Neural-network predictions for possibly hypothetical materials.

[ML-r²SCAN] SSn5Te4 (C2/m, monoclinic): lowest plasmon energy = 14 eV
[ML-PBEsol] K2O12ScTe3 (R-3m, rhombohedral): density ρ = 4.3 g cm⁻³